Estimated by a model fitted to DFT

| crystal | functional | remark | ideal work of separation [J/m^2] |
|---|---|---|---|
| PdGa(100) (P213) on Ta4N5(001) (I4/m) | estimated r2SCAN+rVV10 | - | 1.81 |
| HgIn(10-14) (R-3m) on TcP3(100) (Pnma) | estimated r2SCAN+rVV10 | this method failed a lab check: work of separation | 1.45 |
| C2/m Zn2V2O7(110) on P41212 TeO2(110) | estimated r2SCAN+rVV10 | - | 0.72 |
| Ag(001)/NaF(001) stack | estimated r2SCAN+rVV10 | this method failed a lab check: a work of adhesion's change between two substrates | 0.35 |
| YB12(110) (Fm-3m) on YIr2(110) (Fd-3m) | estimated r2SCAN+rVV10 | - | 4.68 |
| Zn(0001)/corundum-structured In2O3(11−20) stack | estimated r2SCAN+rVV10 | this method failed a lab check: a work of adhesion's change between two substrates | 0.93 |
| VFeSb(110) (F-43m) on SiGe(110) (F-43m) | estimated r2SCAN+rVV10 | - | 3.37 |
| RuSb2(101) (Pnnm) on SnO2(100) (P42/mnm) | estimated r2SCAN+rVV10 | - | 1.08 |
| Au(001)/Si-terminated RuSi(111) stack | estimated r2SCAN+rVV10 | this method has passed no lab check, and failed one on pairs that react | 2.76 |
| Ti3Ge(101) (I-4) on Ti(0001) (P63/mmc) | estimated r2SCAN+rVV10 | - | 4.08 |
| ZrC(100) (Fm-3m) on SrSi6N8(100) (Imm2) | estimated r2SCAN+rVV10 | this method failed a lab check: work of separation | 2.54 |
| CaO(100) (Fm-3m) on MgTe(11-20) (P63mc) | estimated r2SCAN+rVV10 | - | 0.52 |
| Pt3Ge2(100) (Pnma) on PtTe(0001) (R-3m) | estimated r2SCAN+rVV10 | - | 1.56 |
| P63/mmc Co(10-10) on I-42d SiO2(100) | estimated r2SCAN+rVV10 | this method failed a lab check: work of separation | 1.97 |
| Sc(0001) on PtCoO2(11−20) (delafossite structure) | estimated r2SCAN+rVV10 | this method has passed no lab check, and failed one on pairs that react | 5.06 |
| Sb(0001)/Al-terminated Ta2AlC(0001) stack | estimated r2SCAN+rVV10 | this method has passed no lab check, and failed one on pairs that react | 1.09 |
| Sn(100) (I41/amd) on CaCd2Sb2(01-11) (P-3m1) | estimated r2SCAN+rVV10 | this method failed a lab check: work of separation | 0.67 |
| Ag(110) (Fm-3m) on Lu2Sn2O7(110) (Fd-3m) | estimated r2SCAN+rVV10 | this method failed a lab check: work of separation | 0.91 |
| SrPd2(100) (Fd-3m) on Al(111) (Fm-3m) | estimated r2SCAN+rVV10 | - | 2.79 |
| P63/mmc Co(0001) on Fm-3m Cs2GeF6(111) | estimated r2SCAN+rVV10 | this method failed a lab check: work of separation | 0.29 |
| Sn(100) (I41/amd) on NaAlF4(010) (Cmcm) | estimated r2SCAN+rVV10 | this method failed a lab check: work of separation | 0.21 |
| BaPdS2(110) (Cmcm) on BN(0001) (P63/mmc) | estimated r2SCAN+rVV10 | - | 0.3 |
| Al(110) (Fm-3m) on Mo5Ge3(110) (I4/mcm) | estimated r2SCAN+rVV10 | - | 3.07 |
| Cu3Au(111)/HfN(110) stack | estimated r2SCAN+rVV10 | this method has passed no lab check, and failed one on pairs that react | 3.07 |